Estimated by a model fitted to DFT

{"compound": "AgAlS2(101)/ZnSnP2(100)", "method": "surrogate r2SCAN+rVV10", "ideal work of separation (W_sep) [J/m²]": 0.6}
{"compound": "Pm-3n V3Si(110) on P-3m1 Er2O2Se(0001)", "method": "surrogate r2SCAN+rVV10", "remark": "this method failed a lab check: work of separation", "ideal work of separation (W_sep) [J/m²]": 2.5}
{"compound": "Im-3m Li(111) on P4/mmm TiAl(001)", "method": "surrogate r2SCAN+rVV10", "ideal work of separation (W_sep) [J/m²]": 2.3}
{"compound": "Pt3Sn(111)/TiB(101)", "method": "surrogate r2SCAN+rVV10", "remark": "this method has passed no lab check, and failed one on pairs that react", "separation work [J/m²]": 3.6}
{"compound": "P63/mmc Zr2InN(0001) on R-3c NaNO3(0001)", "method": "surrogate r2SCAN+rVV10", "remark": "this method failed a lab check: work of separation", "ideal work of separation (W_sep) [J/m²]": 4.1}
{"compound": "NiAs(10-11)/TaB(010)", "method": "surrogate r2SCAN+rVV10", "ideal work of separation (W_sep) [J/m²]": 4.6}
{"compound": "Zr(0001)/RbLuO2(0001)", "method": "surrogate r2SCAN+rVV10", "remark": "this method failed a lab check: work of separation", "ideal work of separation (W_sep) [J/m²]": 0.5}
{"compound": "Im-3m V(110) on P63mc InN(11-20)", "method": "surrogate r2SCAN+rVV10", "remark": "this method failed a lab check: work of separation", "ideal work of separation (W_sep) [J/m²]": 4.3}
{"compound": "YbSi2(10-11)/Pt(111)", "method": "surrogate r2SCAN+rVV10", "ideal work of separation (W_sep) [J/m²]": 3.9}
{"compound": "Hf2S(10-12)/Be(0001)", "method": "surrogate r2SCAN+rVV10", "ideal work of separation (W_sep) [J/m²]": 2.9}
{"compound": "WB2(0001)/WC(10-11)", "method": "surrogate r2SCAN+rVV10", "ideal work of separation (W_sep) [J/m²]": 5.5}
{"compound": "Cmc21 WP2(021) on R-3m BaGeF6(01-12)", "method": "surrogate r2SCAN+rVV10", "remark": "this method failed a lab check: work of separation", "ideal work of separation (W_sep) [J/m²]": 0.4}